Surrogate-model predictions

Task: estimate the ML-HSE06 result for a nearest-neighbor pair of Sn at a Hf site and Lu replacing a Hf atom in monoclinic HfO2 (remark: shallow levels aren't counted).
Answer: ε(0/-1) referenced to the valence band edge 0.58 eV